Machine-learning estimates, not calculations

| crystal | system | theory | binding energy (positive if they attract) (Na_Hf(+1) + Sn_Hf(0) → Na_Hf–Sn_Hf(+1)) [eV] |
|---|---|---|---|
| baddeleyite-type HfO2 | nearest-neighbor pair of Sn in place of one Hf atom and Na on the Hf site | ML-estimated HSE06 | 0.17 |